Surrogate-model predictions for possibly hypothetical materials (not calculations)

amorphous 56.2Bi₂O₃·43.8BaO; ML-r²SCAN with HSE06's shift (remark: a learned potential made the glass; this method failed a lab check); predicted Tauc gap 3.01 eV
K₂Au₂ZrSe₄ (C222, orthorhombic); ML-r²SCAN+rVV10; E_form -1.04 eV/atom
Ag alloyed with Ga (T = 600 K); ML-DFT-r2SCAN; grain-boundary segregation free energy ΔG_seg -0.19 eV
Zn₁₁Ni₉Al₂S₂₂(SH)₂ (P2/m, monoclinic); ML-DFT-HSE06; predicted band-gap energy 1.63 eV
SnP2O6F2 (P-3); ML-r²SCAN+rVV10; E_form -2.41 eV/atom
interface between Ir (111) and NbN (110) (rock salt structure); ML-r²SCAN+rVV10 (remark: this method failed a lab check); ideal work of separation (W_sep) 4.25 J m⁻²
Ta₆Sc₃Pt₃C₂ (Imm2, orthorhombic); ML-DFT-r2SCAN; bulk elastic modulus 198 GPa
interface of Ga₀.₁₂₅In₀.₈₇₅As with Al₀.₆₈₇₅Ga₀.₃₁₂₅As₀.₅₆₂₅Sb₀.₄₃₇₅, strained to InAs (001); ML-HSE06 + spin-orbit coupling (remark: this method failed a lab check); VBO (In₀.₈₇₅Ga₀.₁₂₅As − Al₀.₆₈₇₅Ga₀.₃₁₂₅As₀.₅₆₂₅Sb₀.₄₃₇₅) -0.12 eV
CdC₄N₂H₄Cl₂ homobilayer; ML-r²SCAN+rVV10 (remark: this method failed a lab check); interfacial work of separation 0.323 J m⁻²
AlZr6N4 (P63/mmc); ML-DFT-r2SCAN; Drude plasma energy ħΩ_p 2.69 eV
ErPtCu₄ (C2/m, monoclinic); ML-DFT-r2SCAN; modulus of rigidity (G) 45.7 GPa
PtAl(110) surface (Pm-3m, cubic); ML-RPBE; ΔE_CH₃* (RPBE) 1.05 eV
Rb₂AgIn₇(113) surface (P-4m2, tetragonal); ML-r²SCAN+rVV10; surface formation energy 0.60 J m⁻²
Bi/AlN (10-10) interface; ML-DFT-r2SCAN; γ_int 2.16 J m⁻²
CdZn₃S₄ (P-43m, cubic); ML-DFT-HSE06; predicted band-gap energy 2.93 eV
hexagonal Ti (0001) contact to hexagonal CdSe (10-10); ML-r²SCAN+rVV10 with HSE06 band edges (remark: this method failed a lab check); n-SBH -0.17 eV
barium triselenide (P-42₁m, tetragonal), sulfur incorporated on the selenium sublattice, defect formation energy minimized over growth conditions; ML-r²SCAN+rVV10 with HSE06 band edges (remark: further charges may be stable); E_form (EF at midgap) 0.12 eV
AmCl₄(011) surface (P-1, triclinic); ML-r²SCAN+rVV10; surface formation energy 0.17 J m⁻²
amorphous Ga0.6Ge0.4O1.7 on 4H-SiC; ML-r²SCAN with hybrid band edges (remark: a learned potential made the glass; this method failed a lab check); CBO (Ga₀.₆Ge₀.₄O₁.₇ − 4H-SiC) -0.64 eV
interface of Ga₀.₃₁₂₅In₀.₆₈₇₅As with In₀.₁₂₅Al₀.₈₇₅As₀.₂₅P₀.₇₅, strained to Ge (001); ML-HSE06 + spin-orbit coupling (remark: this method failed a lab check); CBO (In₀.₁₂₅Al₀.₈₇₅As₀.₂₅P₀.₇₅ − In₀.₆₈₇₅Ga₀.₃₁₂₅As) 0.42 eV
Y₂As (R-3m, rhombohedral); ML-r²SCAN+rVV10; bulk elastic modulus 57 GPa
Pm-3m SrTl(111) on I-42d CuInS2(103); ML-r²SCAN+rVV10 with HSE06 band edges (remark: this method failed a lab check); n-SBH 0.20 eV
hexagonal WN (10-10)/β-Mg₂V₂O₇ (001) interface; ML-r²SCAN+rVV10 (remark: this method failed a lab check); separation work 1.00 J m⁻²
Co₃Ni₃Cu (Pmma, orthorhombic); ML-DFT-r2SCAN; Drude plasma energy ħΩ_p 5.89 eV
NbCrCo2 (P4/mmm), (210) surface; an ML model of the study of adsorption in HSE06+D4 (starting from r²SCAN's structures); energy of adsorption of hydrogen from D4-corrected HSE06 -1.03 eV
La₂₃Mg₄Ni₇ (I-42m, tetragonal); ML-DFT-r2SCAN; electron-phonon resistivity at 300 K 329 μΩ-cm
CsGdCr4S8 (Pmn21); ML-DFT-HSE06; predicted band-gap energy 2.06 eV
Ba₇PtAu₃ (Cm, monoclinic); ML-DFT-r2SCAN; modulus of rigidity (G) 7.4 GPa
amorphous Zr41Al30Si29 oxide; ML-DFT-r2SCAN (remark: a learned potential made the glass); static relative permittivity 11.7
WMo₂S₆ (I-4, tetragonal), temp. 300 K; ML-r²SCAN+rVV10; isotopically pure lattice thermal conductivity 63 W/m-K
Hf₃ZrPd₄O₁₂ (R-3m, rhombohedral), temp. 300 K; ML-DFT-r2SCAN; isotopically pure lattice thermal conductivity 7.3 W/m-K
Mo₄₂Zn₁₈La₆B₃₄ glass; ML-DFT-r2SCAN (remark: a learned potential made the glass); energy of formation ΔEf -0.01 eV/atom